Surrogate-model predictions

| Crystal | Space group | System | Method | Remark | Result |
|---|---|---|---|---|---|
| bulk 2H-WSe2 | - | P_W-Zn_W complex | ML-HSE06 | shallow levels aren't counted | transition level for -1/-2 relative to the VBM 0.78 eV |
| wurtzite AlN | - | B_Al-Cl_N pair | ML-estimated HSE06 | shallow levels aren't counted | E(+2/+1) − E_VBM 4.57 eV |
| alpha-Al2O3 | R-3c | beryllium atom occupying an aluminum site next to a niobium atom occupying an aluminum site | surrogate HSE06 | shallow levels aren't counted | +1/0 level relative to the VBM 4.29 eV |
| CuAu-I ordered InGaAs2 | P-4m2 | K_Ga-Zr_Ga pair, an ordered alloy | estimated HSE06 | shallow levels aren't counted | transition level above valence band (0/-1) 0.16 eV |
| diamond | - | S occupying one C site directly beside Ni substituting for C | estimated HSE06 | shallow levels aren't counted | energy of the +1/0 transition above the valence band top 1.77 eV |
| α-quartz SiO2 | - | Li on Si's site next to interstitial Li | estimated HSE06 | shallow levels aren't counted | (+1/0) level measured from the valence band maximum 1.13 eV |
| monoclinic HfO2 | - | first-neighbour pair formed by Al on the Hf sublattice and substitutional Be on the Hf site | ML-predicted HSE06 | shallow levels aren't counted | ε(0/-1) referenced to the valence band edge 1.17 eV |
| 4H-SiC | - | P in place of one Si atom next to the Si vacancy | ML-estimated HSE06 | shallow levels aren't counted | thermodynamic -1/-2 level above the valence band 2.32 eV |
| wurtzite GaN | - | Be_i defect directly beside the N_i defect | surrogate HSE06 | shallow levels aren't counted | ε(+3/+2) − E_V 0.14 eV |
| β-Ga2O3 | - | first-neighbour pair formed by substitutional S on the O site and interstitial O | estimated HSE06 | shallow levels aren't counted | transition level above valence band (0/-2) 3.34 eV |
| β-Si3N4 | - | Zn on Si's site next to a vacancy of N | ML-estimated HSE06 | shallow levels aren't counted | transition level above valence band (-2/-3) 4.87 eV |
| rhombohedral LaAlO3 | - | complex of substitutional beryllium on the lanthanum sublattice and iron on the aluminum site | ML-estimated HSE06 | shallow levels aren't counted | ε(-3/-4) referenced to the valence band edge 5.3 eV |